Estimated by a model fitted to DFT

At the ML-r2SCAN+rVV10 level, Pbcn Mo2C(101) on Pnma GeSe(100) (remark: this method failed a lab check: work of separation) shows a work of separation (WoS) of 2.12 J/m^2.